These notes report only estimates from a machine-learned model of what the named methods would give, not calculations or measurements. Some random noise has been added.

Going by ML-r²SCAN, the relaxed separation energy per unit area for an interface holding 1.62 ML of carbon between Ga (010) and B-type pentoxide-structured Nb₂O₅ (111) (remark: not checked against measurements) should be 0.4 J/m2.
The ML-r²SCAN+rVV10 value of the relaxed interfacial work of separation for Rh (111) on rock salt-structured KBr (001) with an amount of nitrogen equivalent to 1/4 ML between them (remark: this method failed a lab check: a work of adhesion's change between two substrates) is 0.39 J/m2.
Question: For the Ir (111)/monazite-structured LaPO₄ (001) stack with 4.4e14 magnesium atoms per square centimetre between the layers (remark: this method failed a lab check: a work of adhesion's change between two substrates), what is the film-substrate work of separation (including relaxation, with the impurity remaining on the surface where it is more stable) in ML-r²SCAN+rVV10? Answer: 1.3 J/m2.
Density functional theory with ML-r²SCAN puts the interfacial work of separation (both surfaces relaxed, impurity retained by the one that binds it more strongly) for a layer of Sb (0001) on a substrate of MnP-structured NiSi (011) with 5.0e14 atoms/cm² of fluorine sandwiched between them (remark: not checked against measurements) at 0.1 J/m2.
System: a film of Cr (110) on anti-CdI2-structured Ta₂C (01-11) with 3.4 atoms of boron per square nanometre at the interface (remark: not checked against measurements); functional: ML-r²SCAN; relaxed separation work (lower of the values for leaving the impurity on the film or on the substrate): 4.6 J/m2.
